Estimates for ideal, clean interfaces

According to surrogate r2SCAN+rVV10, a Ti3O(10-11)/tetragonal HfO2(001) stack (remark: this method failed a lab check: work of separation) has a work of separation of 2.5 J/m².
At the surrogate r2SCAN+rVV10 level, a NbRu(101)/Cu3Sn(100) stack shows a work of separation of 3.5 J/m².
According to surrogate r2SCAN+rVV10, a SrMoO4(001)/CaMoO4(001) stack has a work of separation of 1.4 J/m².
According to surrogate r2SCAN+rVV10, a PdTe(10-10)/NdMg2(100) stack has a work of separation of 2.3 J/m².
At the surrogate r2SCAN+rVV10 level, an α-W(110)/YP(100) stack shows a work of separation of 2.6 J/m².
At the surrogate r2SCAN+rVV10 level, a monoclinic Ga2O3(100)/KN3(001) stack shows a work of separation of 0.4 J/m².
At the surrogate r2SCAN+rVV10 level, Fm-3m YP(100) on F-43m AlP(110) (remark: this method failed a lab check: work of separation) shows a work of separation of 0.7 J/m².
According to surrogate r2SCAN+rVV10, I-4 ZnAl2Te4(100) on P42/ncm AuBr(001) has a work of separation of 0.2 J/m².
At the surrogate r2SCAN+rVV10 level, Cmcm TaB(111) on P-421c Pd4S(110) shows a work of separation of 4.7 J/m².
According to surrogate r2SCAN+rVV10, P4/mmm NbRu(101) on Pmmn Ag3Sn(001) has a work of separation of 3.1 J/m².
According to surrogate r2SCAN+rVV10, an Ag2F(10-10)/Ti3AlN(110) stack has a work of separation of 4 J/m².
According to surrogate r2SCAN+rVV10, P4/mcc NbTe4(111) on P-3m1 CaMg2Bi2(10-11) (remark: this method failed a lab check: work of separation) has a work of separation of 0.5 J/m².
According to surrogate r2SCAN+rVV10, I4/mmm Pt2Si(112) on I4/mcm BaTe2(112) (remark: this method failed a lab check: work of separation) has a work of separation of 1.3 J/m².
At the surrogate r2SCAN+rVV10 level, Fd-3m HfMo2(100) on P4/mmm TiAlN2(001) [rock salt (100)] shows a work of separation of 3.1 J/m².
At the surrogate r2SCAN+rVV10 level, a Rb2HgO2(001)/CuGaO2(01-12) stack shows a work of separation of 0.3 J/m².
According to surrogate r2SCAN+rVV10, a CrB(010)/tetragonal HfO2(001) stack (remark: this method failed a lab check: work of separation) has a work of separation of 2.2 J/m².